A fitted model's guesses.

Ni2YbP2 (110) (I4/mmm) by ML-RPBE -> adsorption energy of H by RPBE 0.0 eV
Sr4H15C9N3 (P3m1) by ML-r2SCAN+rVV10 -> bulk modulus 31 GPa
TiRh6In5 (Cmmm) by ML-r2SCAN meta-GGA -> predicted band gap 0.0 eV
HfPt2Sn2 (Pmmn), neutral Hf vacancy, Hf-rich by ML-r2SCAN meta-GGA -> formation energy 3.0 eV
melt-quenched amorphous hafnium aluminum oxynitride (Al/(Hf+Al) = 0.09, N/(N+O) = 0.41) by ML-r2SCAN with HSE06's shift (remark: a learned potential made the glass; this method failed a lab check) -> predicted Tauc gap 3.4 eV
defect chalcopyrite zinc aluminum telluride, Mg dopant on a Zn site (MgZn) by ML-HSE06 hybrid DFT (remark: further charges may be stable) -> transition level above valence band (0/-1) 2.5 eV
Er3Si5 contact on AlAs(001) by ML-r2SCAN meta-GGA -> interface energy 0.2 J/m²
wurtz-stannite CdLi2GeS4, Li_i diffusion, ion charge: 1, path: the easiest by ML-HSE06 on a learned potential's paths -> migration barrier 0.4 eV
t-HfO2(001) on top of tetragonal AlInP2(100) [zincblende (110)] by ML-r2SCAN+rVV10 (remark: this method failed a lab check) -> work of separation 1.2 J/m²
V6Ti2Zr7O20 (01-1) (P-1) by ML-r2SCAN meta-GGA -> surface energy 1.5 J/m2
BiSiGa (P21/c) by ML-r2SCAN meta-GGA -> plasma frequency 3.0 eV
Ga2CaSr2As4 (C2/m) by ML-r2SCAN+rVV10 -> mean electron effective mass 0.27 m_e